At the ML-r²SCAN level, CuNi7Pt4 in Imm2, no. 44 shows a rms Fermi velocity of 3.3 ×10⁵ m/s.